In0.125Ga0.875As0.625Sb0.375/In0.75Al0.25As0.5P0.5 on InP(001) by ML-HSE06 + spin-orbit coupling (remark: this method failed a lab check) -> hole barrier from In0.125Ga0.875As0.625Sb0.375 into In0.75Al0.25As0.5P0.5 0.67 eV